Surrogate-model predictions

estimated r2SCAN+rVV10 run on SrF2 (110) (Fm-3m) covered by SrZrO3 (110) (Pm-3m) finished: work of separation = 1.01 J/m²
estimated r2SCAN+rVV10 run on BAs (111)B (F-43m) covered by Ru (0001) (P6_3/mmc) (remark: this method failed a lab check: work of separation) finished: work of separation = 3.27 J/m²
estimated r2SCAN+rVV10 run on AgCuS (001) (Cmcm) covered by Pd (110) (Fm-3m) (remark: this method failed a lab check: work of separation) finished: work of separation = 2.84 J/m²
estimated r2SCAN+rVV10 run on CaSnO3 (010) (Pnma) covered by SrHfO3 (010) (Pnma) finished: work of separation = 3.12 J/m²
estimated r2SCAN+rVV10 run on CuZn (110)/NbN (001) (rock salt structure) interface (remark: this method has passed no lab check, and failed one on pairs that react) finished: work of separation = 1.81 J/m²
estimated r2SCAN+rVV10 run on Rb2PtC2 (10-10) (P-3m1) covered by TmMg (110) (Pm-3m) (remark: this method failed a lab check: work of separation) finished: work of separation = 0.58 J/m²
estimated r2SCAN+rVV10 run on ZrO2 (111) (Fm-3m) covered by Co (110) (Fm-3m) (remark: this method failed a lab check: work of separation) finished: work of separation = 1.35 J/m²
estimated r2SCAN+rVV10 run on TaIr3 (110) (Pm-3m) covered by TiAl (101) (P4/mmm) finished: work of separation = 5.26 J/m²
estimated r2SCAN+rVV10 run on I4/mmm HfH2(101) on I4/mmm Sr2TiO4(110) (remark: this method failed a lab check: work of separation) finished: work of separation = 1.24 J/m²
estimated r2SCAN+rVV10 run on GeTe (11-20) (R3m) covered by HoRh (100) (Pm-3m) (remark: this method failed a lab check: work of separation) finished: work of separation = 2.85 J/m²
estimated r2SCAN+rVV10 run on Pm-3m BaMoO3(100) on Pnma Ca2Ge(001) (remark: this method failed a lab check: work of separation) finished: work of separation = 2.01 J/m²
estimated r2SCAN+rVV10 run on BaSe (100) (Fm-3m) covered by NdPt2 (110) (Fd-3m) (remark: this method failed a lab check: work of separation) finished: work of separation = 1.11 J/m²
estimated r2SCAN+rVV10 run on Ce (001)/B-terminated MoB2 (0001) (rhombohedral MoB2 structure) interface (remark: this method has passed no lab check, and failed one on pairs that react) finished: work of separation = 4.17 J/m²
estimated r2SCAN+rVV10 run on Ba3V2O8 (0001) (R-3m) covered by PtF4 (100) (Fdd2) finished: work of separation = 0.83 J/m²
estimated r2SCAN+rVV10 run on PbTe (111) (Fm-3m) covered by RbTbS2 (10-14) (R-3m) finished: work of separation = 0.44 J/m²
estimated r2SCAN+rVV10 run on Cd (0001)/RuO2 (100) (rutile structure) interface (remark: this method has passed no lab check, and failed one on pairs that react) finished: work of separation = 1.14 J/m²